Rough figures, taken from calculations and perturbed at random

We ran approximate HSE06 on a complex of a missing calcium atom and a native fluorine interstitial in fluorite CaF₂ (remark: the host may rearrange around v_Ca–F_i(+2); the host may rearrange around v_Ca(+1); a lower state of v_Ca(+1) may be missing; the host may rearrange around F_i(+1)) and found that its E_bind ((v_Ca–Fᵢ)•• formed from v_Ca• + Fᵢ•, positive = bound) is 0.55 eV.
We ran approximate HSE06 on Al on Si's site next to B on Si's site in 3C-SiC [F-43m] (remark: Al_Si(0) may not be converged) and found that its E_bind ((Al_Si–B_Si)× formed from Al_Si× + B_Si×, positive = bound) is 0.08 eV.
We ran approximate HSE06 on Ge on C's site next to Mg on C's site in C [Fd-3m] and found that its E_bind (Fermi level in the middle of the gap, positive = bound) is 2.35 eV.
When a complex of a lanthanum substitutional on aluminum and a titanium substitutional on aluminum in α-Al₂O₃ [R-3c] is calculated with approximate HSE06, the E_bind (neutral defects, positive = bound) is 0.14 eV.
We ran approximate HSE06 on a complex of a sodium substitutional on magnesium and a missing oxygen atom in MgO [Fm-3m] and found that its E_bind ((Na_Mg–v_O)× formed from Na_Mg′ + v_O•, positive = bound) is 1.23 eV.
We ran approximate HSE06 on a complex of tin on a lattice site and fluorine at an interstitial site in diamond-cubic Ge [Fd-3m] and found that its E_bind ((Sn_Ge–Fᵢ)′ formed from Sn_Ge× + Fᵢ′, positive = bound) is 0.01 eV.
We ran approximate HSE06 on a complex of a phosphorus substitutional on silicon and a silicon-on-hafnium antisite in zircon-type HfSiO₄ and found that its E_bind ((P_Si–Si_Hf)× formed from P_Si• + Si_Hf′, positive = bound) is 1.18 eV.
When P on Si's site next to Ti on Si's site in beta-Si3N4 [P63/m] is calculated with approximate HSE06, the E_bind (neutral defects, positive = bound) is 2.31 eV.
When a complex of a lanthanum substitutional on zirconium and a lanthanum substitutional on zirconium in HfZrO₄ [Pc] (ordered alloy structure) is calculated with approximate HSE06, the E_bind (Fermi level in the middle of the gap, positive = bound) is -0.25 eV.
When a complex of a fluorine substitutional on oxygen and a fluorine substitutional on oxygen in wurtzite BeO is calculated with approximate HSE06, the E_bind ((F_O–F_O)× formed from F_O′ + F_O•, positive = bound) is 1.56 eV.
We ran approximate HSE06 on Zn on Ga's site next to Zn on Ga's site in zinc-blende GaSb [F-43m] and found that its E_bind ((Zn_Ga–Zn_Ga)′′ formed from Zn_Ga′ + Zn_Ga′, positive = bound) is -0.28 eV.
When B on Ge's site next to Sn on Ge's site in zinc-blende SiGe [F-43m] (an ordered alloy) is calculated with approximate HSE06 (remark: B_Ge–Sn_Ge(-1) can rearrange into a lower defect; Sn_Ge(0) can rearrange into a lower defect), the E_bind ((B_Ge–Sn_Ge)′ formed from B_Ge′ + Sn_Ge×, positive = bound) is -0.39 eV.
When a complex of antimony on a lattice site and nickel at an interstitial site in diamond cubic Si [Fd-3m] is calculated with approximate HSE06, the E_bind ((Sb_Si–Niᵢ)• formed from Sb_Si• + Niᵢ×, positive = bound) is 0.36 eV.
We ran approximate HSE06 on a complex of a calcium substitutional on gallium and a missing gallium atom in beta-Ga₂O₃ [C2/m] (remark: Ca_Ga–v_Ga(-4) may not be converged; Ca_Ga–v_Ga can rearrange into a lower defect; v_Ga can rearrange into a lower defect) and found that its E_bind ((Ca_Ga–v_Ga)′′′′ formed from Ca_Ga′ + v_Ga′′′, positive = bound) is -0.32 eV.
We ran approximate HSE06 on Ge on In's site next to Si on In's site in bixbyite In2O3 [Ia-3] and found that its E_bind (neutral defects, positive = bound) is 0.24 eV.
When a complex of a boron substitutional on aluminum and a missing aluminum atom in 2H-AlN is calculated with approximate HSE06 (remark: B_Al–v_Al can rearrange into a lower defect; v_Al can rearrange into a lower defect), the E_bind (neutral defects, positive = bound) is 0.64 eV.
We ran approximate HSE06 on La on Hf's site next to W on Hf's site in monoclinic HfO2 [P21/c] and found that its E_bind ((La_Hf–W_Hf)• formed from La_Hf′ + W_Hf••, positive = bound) is 0.98 eV.
We ran approximate HSE06 on N on O's site next to a vacancy of O in ZrSiO4 [I41/amd] (remark: N_O–v_O(+4) may not be converged; N_O(+5) can rearrange into a lower defect; N_O(+5) may not be converged; the host may rearrange around N_O(+5)) and found that its E_bind (Fermi level at the valence band maximum, positive = bound) is -3.68 eV.
We ran approximate HSE06 on a complex of a germanium substitutional on zirconium and a lanthanum substitutional on zirconium in monoclinic ZrO₂ and found that its E_bind (Fermi level at the conduction band minimum, positive = bound) is -0.24 eV.
When a complex of a cadmium substitutional on indium and a tin substitutional on indium in zincblende InP is calculated with approximate HSE06, the E_bind (Fermi level in the middle of the gap, positive = bound) is 0.71 eV.
We ran approximate HSE06 on a complex of a niobium substitutional on molybdenum and a selenium substitutional on sulfur in molybdenite (MoS₂) [P6₃/mmc] and found that its E_bind (Fermi level at the valence band maximum, positive = bound) is -0.17 eV.
When a complex of a cadmium substitutional on gallium and a tin substitutional on gallium in wurtzite GaN is calculated with approximate HSE06, the E_bind ((Cd_Ga–Sn_Ga)× formed from Cd_Ga′ + Sn_Ga•, positive = bound) is 0.59 eV.
We ran approximate HSE06 on a complex of a nitrogen substitutional on oxygen and a missing oxygen atom in anatase (TiO₂) (remark: N_O–v_O(+7) may not be converged; a level of N_O–v_O may be missing) and found that its E_bind ((N_O–v_O)••••••• formed from N_O••••• + v_O••, positive = bound) is -0.08 eV.
When a vacancy of Se next to interstitial H in zinc-blende ZnSe [F-43m] is calculated with approximate HSE06, the E_bind (neutral defects, positive = bound) is 1.7 eV.
We ran approximate HSE06 on a complex of an indium substitutional on gallium and an indium substitutional on gallium in zincblende GaAs and found that its E_bind (neutral defects, positive = bound) is 0.23 eV.
We ran approximate HSE06 on a complex of a silicon substitutional on indium and a missing arsenic atom in CuAu-I ordered InGaAs₂ [P-4m2] (ordered alloy structure) (remark: the host may rearrange around Si_In–v_As(0)) and found that its E_bind (neutral defects, positive = bound) is -0.55 eV.
We ran approximate HSE06 on a complex of a chlorine substitutional on tellurium and a missing tellurium atom in zincblende CdTe [F-43m] and found that its E_bind ((Cl_Te–v_Te)••• formed from Cl_Te• + v_Te••, positive = bound) is -0.46 eV.
When F on O's site next to interstitial F in α-quartz SiO2 [P3221] is calculated with approximate HSE06 (remark: F_i can rearrange into a lower defect), the E_bind ((F_O–Fᵢ)× formed from F_O• + Fᵢ′, positive = bound) is 2.9 eV.
We ran approximate HSE06 on Cl on Se's site next to interstitial H in 2H-WSe2 [P63/mmc] and found that its E_bind (neutral defects, positive = bound) is 1.24 eV.
We ran approximate HSE06 on a complex of a silicon substitutional on gallium and a missing indium atom in InGaZnO₄ [P2/m] (ordered alloy structure) (remark: Si_Ga–v_In(0) can rearrange into a lower defect; Si_Ga–v_In can rearrange into a lower defect; the host may rearrange around v_In(0)) and found that its E_bind (neutral defects, positive = bound) is 2.02 eV.
We ran approximate HSE06 on a complex of a magnesium substitutional on zinc and a magnesium substitutional on zinc in zincite (ZnO) and found that its E_bind ((Mg_Zn–Mg_Zn)× formed from Mg_Zn× + Mg_Zn×, positive = bound) is 0.53 eV.
We ran approximate HSE06 on a complex of a silicon substitutional on lanthanum and a silicon substitutional on lanthanum in A-La₂O₃ and found that its E_bind (neutral defects, positive = bound) is 0.65 eV.